Machine-learning estimates, not calculations

Within ML-estimated r2SCAN+rVV10, Pm-3m TmAu(110) on R-3c Ga2O3(0001) (remark: this method failed a lab check: work of separation) is found to have an ideal work of separation (W_sep) of 2.4 J m-2. Within ML-estimated r2SCAN+rVV10, the Nb5N6(0001) (P63/mcm)/CaMg2N2(0001) (P-3m1) interface (remark: this method failed a lab check: work of separation) is found to have an ideal work of separation (W_sep) of 1.96 J m-2. the Na(100) (Im-3m)/LaSn3(100) (Pm-3m) interface was studied in ML-estimated r2SCAN+rVV10, where its ideal work of separation (W_sep) equals 1 J m-2. Within ML-estimated r2SCAN+rVV10, P63mc CdSe(0001)B on P63/mmc MoSe2(0001) is found to have an ideal work of separation (W_sep) of 0.32 J m-2. R-3m Bi2Te2S(0001) on P63/m Si3N4(10-10) was studied in ML-estimated r2SCAN+rVV10, where its ideal work of separation (W_sep) equals 0.66 J m-2. the Sb(01-15) (R-3m)/FeAl6(001) (Cmcm) interface was studied in ML-estimated r2SCAN+rVV10, where its ideal work of separation (W_sep) equals 1.31 J m-2. the Ti3B4(001) (Immm)/WB(112) (I41/amd) interface was studied in ML-estimated r2SCAN+rVV10, where its ideal work of separation (W_sep) equals 4.68 J m-2. Within ML-estimated r2SCAN+rVV10, the Ni(110) (Fm-3m)/HfIr3(110) (Pm-3m) interface is found to have an ideal work of separation (W_sep) of 4.25 J m-2. Within ML-estimated r2SCAN+rVV10, the Ho(10-10) (P63/mmc)/LaCu2(10-11) (P6/mmm) interface is found to have an ideal work of separation (W_sep) of 2.39 J m-2. Fm-3m Rh(111) on R-3 La4Ti3O12(0001) was studied in ML-estimated r2SCAN+rVV10 (remark: this method failed a lab check: work of separation), where its ideal work of separation (W_sep) equals 1.43 J m-2. the LaSn3(100) (Pm-3m)/Au(100) (Fm-3m) interface was studied in ML-estimated r2SCAN+rVV10, where its ideal work of separation (W_sep) equals 2.25 J m-2. Within ML-estimated r2SCAN+rVV10, the TaB2(0001) (P6/mmm)/Bi2Se3(0001) (R-3m) interface (remark: this method failed a lab check: work of separation) is found to have an ideal work of separation (W_sep) of 2.57 J m-2. Within ML-estimated r2SCAN+rVV10, the NiGe(001) (Pnma)/TmAu(100) (Pm-3m) interface is found to have an ideal work of separation (W_sep) of 3.19 J m-2. Within ML-estimated r2SCAN+rVV10, Pm-3m Pd3Sn(100) on I-42m Ag2ZnSnS4(001) (remark: this method failed a lab check: work of separation) is found to have an ideal work of separation (W_sep) of 1.58 J m-2. R-3m KLaS2(10-14) on Fm-3m GeTe(110) was studied in ML-estimated r2SCAN+rVV10, where its ideal work of separation (W_sep) equals 0.45 J m-2. the NiS(02-21) (R3m)/Na(110) (Im-3m) interface was studied in ML-estimated r2SCAN+rVV10, where its ideal work of separation (W_sep) equals 1.84 J m-2.